At the ML-r2SCAN level, the lithium lanthanum thorium nitride LiLaTh2N4 in I-4 shows a hole effective mass of 1.14 mₑ. At the ML-r2SCAN+rVV10 level, Pa2N3Cl in C2/m shows a hole effective mass of 1.88 mₑ. At the ML-r2SCAN+rVV10 level, C9H12BrNO3S in P1 shows a hole effective mass of 9.0 mₑ. According to ML-r2SCAN, the magnesium indium gallium oxide Mg2InGa3O8 in R-3m has a hole effective mass of 3.3 mₑ. According to ML-r2SCAN+rVV10, C10H11ClN2O2Sn in P-1 has a hole effective mass of 6.9 mₑ. At the ML-r2SCAN level, La5Sc2Ga3W5O30 in Cc shows a hole effective mass of 7.7 mₑ. According to ML-r2SCAN+rVV10, K2RbAlBi2 intermetallic in P63mc has a hole effective mass of 0.81 mₑ. According to ML-r2SCAN+U, the copper iron oxide Cu8FeO6 in P-1 has a hole effective mass of 5.0 mₑ. At the ML-r2SCAN level, Fr2GeB4O9 in C2 shows a hole effective mass of 10.8 mₑ. At the ML-r2SCAN+rVV10 level, Cd4Sc2Mg4Te6Se2S3 in C2 shows a hole effective mass of 0.72 mₑ. At the ML-r2SCAN+rVV10 level, Ca2Sr2Sb2Se in I4/mmm shows a hole effective mass of 0.56 mₑ. At the ML-r2SCAN level, MnMg19Te5S15 in P3m1 shows a hole effective mass of 1.72 mₑ. According to ML-r2SCAN, Ca2H3I in P-3m1 has a hole effective mass of 0.297 mₑ. At the ML-r2SCAN level, PaOF2 in Pbam shows a hole effective mass of 25.5 mₑ. At the ML-r2SCAN+U level, Sr2SiAuO6 in P-3 shows a hole effective mass of 5.7 mₑ. According to ML-r2SCAN, Sr2SnOF6 in Cc has a hole effective mass of 10.4 mₑ. According to ML-r2SCAN+rVV10, H7Pb8Se7OF in C2/m has a hole effective mass of 0.63 mₑ. According to ML-r2SCAN, Rb3TlAc2S6 in P2/c has a hole effective mass of 2.58 mₑ. At the ML-r2SCAN level, RbAl3S2O14H6 in R-3m shows a hole effective mass of 4.0 mₑ. At the ML-r2SCAN+U level, the barium uranium tantalum oxide BaUTaO6 in P-4m2 shows a hole effective mass of 36 mₑ. According to ML-r2SCAN+rVV10, the rubidium sodium iridium bromide Rb2NaIrBr6 in P-3m1 has a hole effective mass of 3.4 mₑ. At the ML-HSE06 with spin-orbit coupling where it matters, averaged at 300 K, over all directions level, Zn4CaSrAs2N2 in I4/mcm shows a ⟨mh*⟩ (HSE06) of 0.40 mₑ. According to ML-r2SCAN, Ge2TaO6 in Aem2 has a hole effective mass of 2.68 mₑ. According to ML-HSE06 with spin-orbit coupling where it matters, averaged at 300 K, over all directions, CdK2SiTe2S2 in C2 has a ⟨mh*⟩ (HSE06) of 0.90 mₑ. At the ML-r2SCAN+U level, the aluminum fluoride AlF2 in P21/c shows a hole effective mass of 1.89 mₑ. According to ML-r2SCAN+rVV10, averaged at 300 K, Rb2MoO8 in P21/c has an average effective mass of holes of 23.6 mₑ. At the ML-r2SCAN level, PtBaSi3O9 in P-6c2 shows a hole effective mass of 3.03 mₑ. According to ML-r2SCAN+U+rVV10, MnRb3Ge2Br9 in P-3m1 has a hole effective mass of 0.56 mₑ. At the ML-r2SCAN level, EuTi2O9I in C2/c shows a hole effective mass of 6.4 mₑ. According to ML-r2SCAN+rVV10, C2H7ClN4Te in P2 has a hole effective mass of 3.21 mₑ. At the ML-r2SCAN+rVV10 level, the calcium zirconium sulfide Ca2ZrS4 in Pbam shows a hole effective mass of 0.85 mₑ. According to ML-r2SCAN+rVV10, CeK2Br2Cl4 in I4/mmm has a hole effective mass of 2.31 mₑ.